Machine-learning estimates, not calculations

{"compound": "rutile ruthenium dioxide (100)/1T'-MoTe2(001) junction", "method": "ML-r²SCAN+rVV10", "ideal work of separation [J/m²]": 0.4}
{"compound": "Pm-3m CoGa(110) on R32 Ni3S2(10-11)", "method": "ML-r²SCAN+rVV10", "ideal work of separation [J/m²]": 2}
{"compound": "titanium disilicide (010) [Cmcm]/hexagonal ruthenium(10-11) junction", "method": "ML-r²SCAN+rVV10", "ideal work of separation [J/m²]": 5.5}
{"compound": "niobium(110)/strontium oxide (001) interface", "method": "ML-r²SCAN+rVV10", "remark": "this method failed a lab check: a work of adhesion's change between two substrates", "ideal work of separation [J/m²]": 1.3}
{"compound": "orthorhombic vanadium monoboride (010)/hexagonal lanthanum(0001) junction", "method": "ML-r²SCAN+rVV10", "ideal work of separation [J/m²]": 3}
{"compound": "tetragonal titanium aluminide (110)/hexagonal hafnium(10-10) junction", "method": "ML-r²SCAN+rVV10", "ideal work of separation [J/m²]": 3.4}
{"compound": "hexagonal cadmium(10-10)/cubic zirconium nitride (100) junction", "method": "ML-r²SCAN+rVV10", "ideal work of separation [J/m²]": 1.4}
{"compound": "NaCl-type ThGe(100)/tetragonal PdHg(101) junction", "method": "ML-r²SCAN+rVV10", "ideal work of separation [J/m²]": 2}
{"compound": "I4/mcm Ir3Si(101) on Pm-3m TmAu(110)", "method": "ML-r²SCAN+rVV10", "ideal work of separation [J/m²]": 3.9}
{"compound": "Fm-3m VH2(111) on Cmce Ga(100)", "method": "ML-r²SCAN+rVV10", "ideal work of separation [J/m²]": 1.4}
{"compound": "hexagonal strontium(10-10)/tetragonal germanium dioxide (100) junction", "method": "ML-r²SCAN+rVV10", "remark": "this method failed a lab check: work of separation", "ideal work of separation [J/m²]": 2.4}
{"compound": "P-31m Ta2N(10-10) on Cmc21 Gd3GaO6(110)", "method": "ML-r²SCAN+rVV10", "remark": "this method failed a lab check: work of separation", "ideal work of separation [J/m²]": 2.3}
{"compound": "cubic TmAu(111)/cubic dysprosium dihydride (111) junction", "method": "ML-r²SCAN+rVV10", "ideal work of separation [J/m²]": 1.7}
{"compound": "tetragonal barium hydride iodide (001)/orthorhombic Ca3VN3(001) junction", "method": "ML-r²SCAN+rVV10", "ideal work of separation [J/m²]": 0.3}
{"compound": "orthorhombic AlGaN2(100) [wurtzite (11-20)]/rhombohedral calcium carbonate (10-14) junction", "method": "ML-r²SCAN+rVV10", "ideal work of separation [J/m²]": 1.2}
{"compound": "B2 HoRh(110)/rhombohedral nickel carbide (01-12) junction", "method": "ML-r²SCAN+rVV10", "ideal work of separation [J/m²]": 3.6}
{"compound": "cubic strontium chloride (111)/rhombohedral Ca2AsI(0001) junction", "method": "ML-r²SCAN+rVV10", "ideal work of separation [J/m²]": 0.4}
{"compound": "bcc tantalum(110)/fcc copper(110) junction", "method": "ML-r²SCAN+rVV10", "ideal work of separation [J/m²]": 3.9}
{"compound": "monoclinic Pt3Si(11-1)/cubic SrHg(100) junction", "method": "ML-r²SCAN+rVV10", "ideal work of separation [J/m²]": 2.7}
{"compound": "Im-3m V(111) on P-3m1 La2O2Se(0001)", "method": "ML-r²SCAN+rVV10", "remark": "this method failed a lab check: work of separation", "ideal work of separation [J/m²]": 2.8}
{"compound": "zirconium(0001)/pentatitanium trisilicide (10−10) interface", "method": "ML-r²SCAN+rVV10", "remark": "this method has passed no lab check, and failed one on pairs that react", "ideal work of separation [J/m²]": 3.8}
{"compound": "tetragonal pentavanadium trisilicide (100)/trigonal nickel ditelluride (0001) junction", "method": "ML-r²SCAN+rVV10", "ideal work of separation [J/m²]": 2.7}
{"compound": "trigonal tantalum hemicarbide (10-10)/body-centered tetragonal indium(101) junction", "method": "ML-r²SCAN+rVV10", "ideal work of separation [J/m²]": 3}
{"compound": "orthorhombic Hf3AlN(021)/tetragonal Na2HgO2(001) junction", "method": "ML-r²SCAN+rVV10", "remark": "this method failed a lab check: work of separation", "ideal work of separation [J/m²]": 2.5}